Estimates, from a fitted model

For each compound: ML-estimated bulk modulus [GPa]; ML-estimated coefficient of linear thermal expansion [10⁻⁶/K]; ML-estimated formation enthalpy [eV/atom]
TmNiP: 125 12 -1.26
Pr7BAs2O17: 121 9 -3.21
Mn6Zn4Cl6O19: 44.1 14 -1.54
CrH2NBr2: 18.1 23 -0.75
CdNiSe4: 61 12 -0.37
F: 4.01 44 -0.22
Ba15Ti3Ge2S25: 42.3 15 -2.02
Ba0.2K0.8O2: 29.4 34 -1.21
MoC: 351 4.9 -0.19
Xe0.85Na0.15: 4.79 52 -0.45
Al0.9018Fe0.1002Sr0.003HO2: 125 9 -2.47
Ba0.4Sr0.6Yb2O4 [Pnma]: 119 11 -3.57
B2Sn2O7: 160 6.6 -2.25
MgTa2Pb3O9: 111 7.2 -2.37
YCrSb3 [Pbcm]: 80 14 -0.56
La12Al6Zn17Ni4: 64 15 -0.44
Rb2ZnF4: 42.9 22 -2.91
MnY2O4: 143 7.6 -3.40
ZnS0.5Te0.5 [F-43m]: 66 8 -0.79
EuSe0.04Te0.96: 40.2 14 -1.97
Mn3In2Ni3: 102 17 -0.21
Cs10SrPb12: 12.9 35 -0.37
VSiF: 118 12 -1.62
CrFeSiH: 173 12 -0.22
TiAlSi: 117 11 -0.54
La0.3Co0.7N: 153 9 -0.54
Nb5P4: 172 8 -0.92
Ti0.96Sc0.04ClO: 30.5 16 -2.68
MoSeF4 [Pca21]: 15.0 25 -2.06
La2SiPt0.96Sn0.04Se6: 63 12 -1.39
SrCo6: 106 12 0.03
FeSb: 84 15 -0.08